Neither calculated nor measured, every value below is a machine-learned model's estimate of what the named method would find. Some random noise has been added.

Next is the first-neighbour pair formed by the Zr-on-Al substitution and the Mn-on-Al substitution in θ-Al2O3, where ML-HSE06 puts the association energy (energy released on pairing, with all species neutral) at 0.9 eV.
The short answer is that the ML-HSE06 pair binding energy for a defect pair in hexagonal La2O3 with a vacancy on the La sublattice next to Zn substituting for La (remark: all defects neutral) is -0.1 eV.
[ML-HSE06] The defect-pair binding energy for a defect pair in zinc-blende ZnSe with an empty Se lattice site next to one S atom in an interstitial position (remark: all defects neutral) is 6.1 eV.
For the Sb-on-S substitution immediately neighbouring Sc on the Zn sublattice in zinc-blende ZnS, the defect-pair binding energy (all species neutral, positive for attraction) expected from ML-HSE06 is 2.7 eV.
ML-HSE06 pair dissociation energy (energy needed to split the neutral pair into isolated neutral defects) for the Mn-on-Sn substitution as a nearest neighbour of one Zn atom in place of a host Sn atom in rutile SnO2: 1.2 eV.
The pair stabilization energy (energy saved by combining two neutral defects into a neutral complex) for the nearest-neighbour configuration of the Cu_i defect and a single Ag interstitial in GaP (F-43m), according to ML-HSE06, is 0.4 eV.
ML-HSE06 pair binding energy (energy of the isolated neutral defects minus that of the neutral pair) for the N_O substitutional defect and the vanadium interstitial side by side in α-Al2O3: about 5.9 eV.
[ML-HSE06] The complex binding energy (sum of the two neutral formation energies minus that of the neutral pair) for the 1NN complex of Ta at an interstitial site with Co substituting for Sr in tetragonal SrTiO3 is about 4.77 eV.
In ML-HSE06, the defect-pair binding energy (all species neutral, positive for attraction) associated with the nearest-neighbour configuration of interstitial Mn and Ti at an interstitial site in anatase TiO2 is 0.2 eV.
Going by ML-HSE06, the neutral complex binding energy for H occupying one O site paired with substitutional Br on the O site at nearest-neighbour distance in anatase TiO2 should be 1.6 eV.
The short answer is that the ML-HSE06 pair binding energy (energy of the isolated neutral defects minus that of the neutral pair) for a complex of a single Zr interstitial and one Si atom in place of a host O atom at nearest-neighbour separation in CeO2 (Fm-3m) is 1.3 eV.
Within the ML-HSE06 approximation, the binding energy (cost of moving the two defects far apart, all species neutral) for an extra O atom between lattice sites as a nearest neighbour of the Mn-on-B substitution in BAs takes the value about 1.2 eV.
